Machine-learning estimates, not calculations

Q: What does ML-HSE06 give for Ga on Ce's site next to interstitial Li in ceria (CeO2) (Fm-3m)?
A: The binding energy E_b ((Ga_Ce–Li_i)[2−] formed from Ga_Ce[3−] + Li_i[+], > 0 is attractive) is 1.07 eV.

Q: What does estimated HSE06 give for a defect pair of a nitrogen-for-oxygen substitution and a silver-for-hafnium substitution in ordered Hf0.5Zr0.5O2 (Pc) (an ordered alloy)?
A: The binding energy E_b (Fermi energy at mid-gap, > 0 is attractive) is -0.48 eV.

Q: What does ML-estimated HSE06 give for interstitial H next to interstitial K in monoclinic HfO2 (P21/c)?
A: The binding energy E_b (Fermi energy at mid-gap, > 0 is attractive) is -0.07 eV.

Task: estimate the ML-estimated HSE06 result for As on Si's site next to Ge on Si's site in diamond cubic Si (Fd-3m).
Answer: binding energy E_b (Fermi energy at the valence band edge, > 0 is attractive) -0.01 eV

Q: What does surrogate HSE06 give for a defect pair of a magnesium-for-silicon substitution and a carbon-for-nitrogen substitution in β-trisilicon tetranitride (P6_3/m)?
A: The binding energy E_b ((C_N–Mg_Si)[−] formed from C_N[0] + Mg_Si[−], > 0 is attractive) is 0.97 eV.

Task: estimate the ML-HSE06 result for a defect pair of a zirconium vacancy and a lutetium-for-zirconium substitution in monoclinic zirconium oxide (P2_1/c).
Answer: binding energy E_b ((Lu_Zr–V_Zr)[−] formed from Lu_Zr[−] + V_Zr[0], > 0 is attractive) 0.28 eV

Task: estimate the estimated HSE06 result for a defect pair of a palladium-for-carbon substitution and a chlorine-for-carbon substitution in 4H-carborundum.
Answer: binding energy E_b ((Cl_C–Pd_C)[+] formed from Cl_C[2+] + Pd_C[−], > 0 is attractive) 1.97 eV

Task: estimate the surrogate HSE06 result for a vacancy of Al next to interstitial N in wurtzite AlN (P63mc).
Answer: binding energy E_b ((V_Al–N_i)[3−] formed from V_Al[2−] + N_i[−], > 0 is attractive) 1.26 eV

Q: What does ML-HSE06 give for As on Ge's site next to vanadium (V, which isn't a vacancy) on Ge's site in diamond-cubic Ge (Fd-3m)?
A: The binding energy E_b (Fermi energy at the conduction band edge, > 0 is attractive) is 0.74 eV.

Q: What does estimated HSE06 give for Zn on Si's site next to Zn on Si's site in Si2N2O (Cmc21)?
A: The binding energy E_b ((Zn_Si–Zn_Si)[−] formed from Zn_Si[−] + Zn_Si[0], > 0 is attractive) is 0.85 eV.

Task: estimate the estimated HSE06 result for a defect pair of interstitial iron and beryllium on a lattice site in cubic diamond (carbon).
Answer: binding energy E_b ((Be_C–Fe_i)[0] formed from Be_C[−] + Fe_i[+], > 0 is attractive) 4.21 eV

Task: estimate the ML-estimated HSE06 result for Cl on O's site next to interstitial Co in α-quartz GeO2 (P3121).
Answer: binding energy E_b ((Cl_O–Co_i)[0] formed from Cl_O[+] + Co_i[−], > 0 is attractive) 1.58 eV

Q: What does estimated HSE06 give for a defect pair of a magnesium-for-molybdenum substitution and a magnesium-for-molybdenum substitution in 2H-molybdenum(IV) sulfide?
A: The binding energy E_b ((Mg_Mo–Mg_Mo)[2−] formed from Mg_Mo[−] + Mg_Mo[−], > 0 is attractive) is 0.92 eV.

Task: estimate the estimated HSE06 result for Na on Si's site next to interstitial K in alpha-quartz SiO2 (P3221).
Answer: binding energy E_b ((Na_Si–K_i)[−] formed from Na_Si[2−] + K_i[+], > 0 is attractive) 3.12 eV

Task: estimate the ML-HSE06 result for a defect pair of a calcium-for-indium substitution and a bromine-for-arsenic substitution in CuAu-type In0.5Ga0.5As (an ordered alloy).
Answer: binding energy E_b ((Br_As–Ca_In)[+] formed from Br_As[2+] + Ca_In[−], > 0 is attractive) 0.89 eV

Task: estimate the surrogate HSE06 result for a defect pair of a beryllium-for-magnesium substitution and a boron-for-magnesium substitution in magnesium monoxide (MgO).
Answer: binding energy E_b ((B_Mg–Be_Mg)[0] formed from B_Mg[0] + Be_Mg[0], > 0 is attractive) 1.26 eV

Task: estimate the surrogate HSE06 result for a defect pair of interstitial beryllium and a silicon-for-aluminum substitution in theta-aluminium oxide.
Answer: binding energy E_b (Fermi energy at the conduction band edge, > 0 is attractive) 0.99 eV

Task: estimate the surrogate HSE06 result for a defect pair of a fluorine-for-arsenic substitution and an aluminum-for-gallium substitution in gallium monoarsenide (GaAs).
Answer: binding energy E_b (Fermi energy at mid-gap, > 0 is attractive) 0.41 eV

Q: What does estimated HSE06 give for a defect pair of a selenium-for-sulfur substitution and an arsenic-for-sulfur substitution in 2H-tungsten(IV) sulfide?
A: The binding energy E_b (Fermi energy at the valence band edge, > 0 is attractive) is -0.04 eV.

Q: What does ML-predicted HSE06 give for W on Zn's site next to a vacancy of Te in ZnTe (F-43m)?
A: The binding energy E_b (Fermi energy at mid-gap, > 0 is attractive) is 0.67 eV.

Task: estimate the ML-predicted HSE06 result for a defect pair of a selenium-for-oxygen substitution and a carbon-for-oxygen substitution in cubic scandium(III) oxide (Ia-3).
Answer: binding energy E_b ((C_O–Se_O)[2−] formed from C_O[2−] + Se_O[0], > 0 is attractive) 0.34 eV

Q: What does ML-predicted HSE06 give for Hf on Ga's site next to interstitial F in wurtzite GaN (P63mc)?
A: The binding energy E_b (Fermi energy at mid-gap, > 0 is attractive) is 1.03 eV.

Q: What does surrogate HSE06 give for a defect pair of an iron-for-tin substitution and a fluorine-for-oxygen substitution in rutile tin(IV) oxide?
A: The binding energy E_b ((F_O–Fe_Sn)[2+] formed from F_O[+] + Fe_Sn[+], > 0 is attractive) is -0.27 eV.

Task: estimate the surrogate HSE06 result for a defect pair of a silicon-for-titanium substitution and a fluorine-for-oxygen substitution in anatase (titanium(IV) oxide).
Answer: binding energy E_b (neutral defects, > 0 is attractive) 0.07 eV

Task: estimate the estimated HSE06 result for a defect pair of a scandium-for-boron substitution and a carbon-for-arsenic substitution in cubic boron monoarsenide.
Answer: binding energy E_b (neutral defects, > 0 is attractive) 0.93 eV

Q: What does ML-predicted HSE06 give for Hf on B's site next to I on N's site in BN (F-43m)?
A: The binding energy E_b (neutral defects, > 0 is attractive) is 2.21 eV.

Task: estimate the ML-estimated HSE06 result for a defect pair of interstitial manganese and an antimony-for-silicon substitution in zinc-blende Si0.5Ge0.5 (F-43m) (an ordered alloy).
Answer: binding energy E_b (Fermi energy at the valence band edge, > 0 is attractive) -0.46 eV

Q: What does ML-predicted HSE06 give for a defect pair of a titanium-for-hafnium substitution and a gallium-for-silicon substitution in zircon-type hafnium(IV) silicate?
A: The binding energy E_b ((Ga_Si–Ti_Hf)[2−] formed from Ga_Si[−] + Ti_Hf[−], > 0 is attractive) is -0.23 eV.

Task: estimate the ML-estimated HSE06 result for a defect pair of a molybdenum-for-gallium substitution and an aluminum-for-gallium substitution in β-gallia (C2/m).
Answer: binding energy E_b (Fermi energy at mid-gap, > 0 is attractive) -0.02 eV

Task: estimate the estimated HSE06 result for a defect pair of a scandium-for-indium substitution and a magnesium-for-zinc substitution in indium gallium zinc oxide (InGaZnO4) (P2/m) (an ordered alloy).
Answer: binding energy E_b ((Mg_Zn–Sc_In)[0] formed from Mg_Zn[0] + Sc_In[0], > 0 is attractive) 0.02 eV

Task: estimate the ML-HSE06 result for a defect pair of a tantalum-for-zinc substitution and a silicon-for-zinc substitution in zinc monoxide (ZnO).
Answer: binding energy E_b (neutral defects, > 0 is attractive) -0.96 eV

Task: estimate the estimated HSE06 result for a defect pair of a strontium-for-gallium substitution and a carbon-for-phosphorus substitution in gallium monophosphide (GaP).
Answer: binding energy E_b (neutral defects, > 0 is attractive) 0.97 eV